compound	symmetry	system	theory	occupied surface-state energy relative to the VBM [eV]
Na3BiSe3	P213	(100) surface	ML-r2SCAN+rVV10	0.172
tetragonal SrRaSe2O8(100) surface	I-4m2	-	ML-r2SCAN	0.389